Predictions of a model fitted to DFT for known or invented materials.

[ML-r2SCAN+D3] amorphous germanium-silicon-arsenic-tellurium-selenium (26 at.% Ge, 18 at.% Si, 16 at.% As, 33 at.% Te and 7 at.% Se) (remark: a learned potential made the glass): formation energy = 0.0 eV per atom